## BaNb2O2F8 (space group #2), absolute temperature 300 K
ML-r2SCAN+rVV10 results
lattice thermal conductivity without isotope scattering: 1.50 W m-1 K-1

## stannite copper zinc silicon selenide
ML-DFT-r2SCAN results
remark: without LO-TO splitting
highest Γ-point phonon frequency: 406 1/cm

## Y16C7AsS8 (space group #2)
ML-DFT-HSE06 results
estimated band gap: 0.00 eV

## Pmc21 AlGaN2(010) [wurtzite (10-10)] on P-3m1 HfS2(0001)
ML-r2SCAN+rVV10 results
remark: this method failed a lab check
work of separation: 0.41 J m⁻²

## CuO (space group P63/mmc), interstitial Hf
an ML model of the study of a defect (r2SCAN, against HSE06's band edges) results
remark: further charges may be stable
defect formation energy at mid-gap under the most favorable growth conditions: 5.76 eV

## hexagonal Zn(0001)/thortveitite-type In2Si2O7(110)
ML-r2SCAN+rVV10 results
remark: this method failed a lab check
work of separation: 0.73 J m⁻²

## indium monosulfide (InS) (space group #166)
ML-r2SCAN+rVV10 results
directionally averaged lattice thermal conductivity κl at 300 K for a monoisotopic composition (Peierls–Boltzmann equation, r2SCAN): 10.6 W m-1 K-1

## BO(BrO3) (space group P-1)
ML-r2SCAN+rVV10 results
remark: without LO-TO splitting
highest Γ-point phonon frequency: 1343 1/cm

## SrSiTeO6(0001) (space group #149)
ML-DFT-r2SCAN results
valence band maximum below the vacuum level: 4.21 eV

## amorphous Hf50W43Si7 oxynitride with 28% N
ML-r2SCAN+rVV10 results
remark: a learned potential made the glass
dens.: 7.98 g cm⁻³

## a-Al2O3/Mg3W interface
ML-DFT-r2SCAN results
remark: a learned potential made the glass
work per unit area to separate the interface without relaxation: 1.68 J m⁻²

## HgGaSCl (space group #156)
ML-r2SCAN+rVV10 results
estimated band gap: 1.59 eV

## glassy 38Ga2O3-45ZnO-17.1In2O3 (mol%)
ML-r2SCAN+rVV10 results
remark: a learned potential made the glass
formation energy per atom (E_form): -1.84 eV per atom

## Ga(010)/HfSiO4(100) interface
ML-r2SCAN+rVV10 results
remark: this method failed a lab check
work of separation: 0.75 J m⁻²

## ScNi2Al (space group Fm-3m)
ML-DFT-r2SCAN results
intrinsic resistivity at 300 K: 13.1 μΩ cm

## cubic HfN(100) contact to tetragonal HfO2(100)
ML-r2SCAN+rVV10 with HSE06 band edges results
remark: this method failed a lab check
n-type SBH: 1.26 eV